Rough figures, taken from calculations and perturbed at random.

With the approximate r2SCAN with HSE06 band edges functional, the p-SBH for crystalline CrW on a-Al2O3, with 7 interfacial O atoms per nm² (remark: a learned potential made the glass; doubtful) works out to about 3.60 eV.
Q: What is the approximate r2SCAN with HSE06 band edges p-SBH for a ScB2/diamond(111) Schottky contact (remark: this method failed its lab check)? A: about 0.9 eV.
Property: p-SBH; system: an Y5Si3/Si(001) Schottky contact, with Er segregated at the interface (remark: this method failed its lab check; 4f levels left out); approximate r2SCAN with HSE06 band edges value: about 0.9 eV.
Approximate r2SCAN+rVV10 with HSE06 band edges puts the p-SBH for the LaPd3(100)/Rb2S5(001) interface (remark: this method failed a lab check: a barrier's change between two metals on one substrate) at 1.1 eV.
Modelling crystalline MoTaC2 on amorphous Al2O3 (remark: a learned potential made the glass; doubtful) with approximate r2SCAN with HSE06 band edges, one finds that the p-SBH is 4.18 eV.
Question: For a MoS2 monolayer channel with an a-Ti0.8Hf0.2O2 dielectric (remark: a learned potential made the glass; this method failed its lab check), what is the valence band step from Ti0.8Hf0.2O2 to MoS2 in approximate r2SCAN with hybrid band edges? Answer: about 1.70 eV.
For a Hf5Si3/Si(110) Schottky contact, with H segregated at the interface (remark: this method failed its lab check), the p-SBH expected from approximate r2SCAN with HSE06 band edges is about 0.5 eV.
The approximate r2SCAN with HSE06 band edges result for the p-SBH of a Pd/InGaP2(110) Schottky contact (remark: this method failed a lab check: a barrier's change between two contacts on one III–V crystal; this method failed a lab check: a barrier's change between two nitrides or other such compounds on Si or Ge) is 1.08 eV.
For PbI2 monolayer/Mo(111) (remark: this method failed a lab check: a barrier's change between two contacts, against spectra), we find the approximate r2SCAN+rVV10 with HSE06 band edges p-SBH to be about 2.89 eV.
Note that the approximate r2SCAN with hybrid band edges valence band step from Ca0.8B0.2O1.1 to GaN for a GaN channel with an a-Ca0.8B0.2O1.1 dielectric (remark: a learned potential made the glass) is 0.9 eV.
Property: valence band step from Ti0.8Ga0.2O1.63N0.18 to 4H-SiC; system: a 4H-SiC channel with an a-Ti0.8Ga0.2O1.63N0.18 dielectric (remark: a learned potential made the glass); approximate r2SCAN with hybrid band edges value: about 1.79 eV.
